Estimates for ideal, clean interfaces

formula, method, remark, W_sep [J/m²]
hexagonal NbN (101̄1) on Cu₂GeTe₃ (121), ML-estimated r2SCAN+rVV10, -, 2.4
Zr (101̄0) on PtGe₂ (010), ML-estimated r2SCAN+rVV10, -, 3.4
P-3m1 Ti2O(01-11) on Fm-3m Ag(110), ML-estimated r2SCAN+rVV10, -, 2.2
CoAl (100) on ScAl₃ (110), ML-estimated r2SCAN+rVV10, -, 5.4
I4/mmm TiAl3(112) on P21/m HfSe3(001), ML-estimated r2SCAN+rVV10, this method failed a lab check: work of separation, 1.1
C2/m NbTe2(10-1) on P63/mcm Mn5Ge3(10-10), ML-estimated r2SCAN+rVV10, -, 0.9
YGe (010) on Mg₂Si (110), ML-estimated r2SCAN+rVV10, this method failed a lab check: work of separation, 1.7
IrGe (001) on PdHg (111), ML-estimated r2SCAN+rVV10, -, 2.4